A machine-learned model estimated all of the following values to approximate the stated functional; they are not calculations or measurements. Some random noise has been added.

Modelling interstitial S neighboring a Li dopant on a Ge site in rutile GeO₂ (P4₂/mnm) with estimated HSE06, one finds that the E_bind for neutral pair from neutral constituents (positive = bound) is 6.80 eV.
Property: binding energy (positive if they attract) (between neutral defects); system: the antimony–bismuth complex (Sb_N–Bi_N) in β-Si3N4 (P63/m, No. 176); estimated HSE06 value: about 0.5 eV.
What does estimated HSE06 give for the binding energy (positive if they attract) (between neutral defects) of a bismuth dopant on a nitrogen site complexed with the platinum interstitial in β-Si3N4? about 2.25 eV.
The entry for the Si-on-S substitution and Br at a site normally held by S in adjacent positions in the single-layer WS$_2$ lattice (remark: all defects neutral) records the estimated HSE06 binding energy as 1.8 eV.
For the binding energy (positive if they attract) (between neutral defects) for the C$_{O}$–Zr$_{In}$ pair in cubic indium(III) oxide, the estimated HSE06 value is 0.2 eV.
We report the estimated HSE06 pairing energy (neutral defects, > 0 is attractive) for a molybdenum–sulfur defect pair (Mo_La–S_i) in A-lanthanum oxide as about 2.10 eV.
We report the estimated HSE06 complex binding energy for neutral pair from neutral constituents (positive if bound) for the Be-O pair (BeSi–OC) in 3C-silicon carbide as 4.2 eV.
For a vacancy of O next to Ni on Al's site in α-Al2O3 (R-3c), the estimated HSE06 binding energy E_b (positive means attraction) for neutral defects is 2.8 eV.
The binding energy Eb for neutral pair from neutral constituents (positive means attraction) for a complex of Br on the O site and an interstitial Ni atom (Br(O)–Ni(i)) in HfO2 (Pca21, #29), according to estimated HSE06, is 0.0 eV.
We report the estimated HSE06 binding energy (cost of moving the two defects far apart, all species neutral) for the nearest-neighbour configuration of one Ni atom adsorbed on the sheet and a single Bi atom replacing Mo in single-layer MoS$_2$ as about 2.3 eV.
The value we adopt for the estimated HSE06 binding energy (positive if they attract) (between neutral defects) of a Sr vacancy defect neighboring Ta replacing Sr in tetragonal strontium titanate (I4/mcm, No. 140) is 3.83 eV.
The short answer is that the estimated HSE06 binding energy (positive if they attract) (between neutral defects) for a Ga–vacancy defect pair (Ga_Ca–V_F) in fluorite calcium difluoride is 0.1 eV.
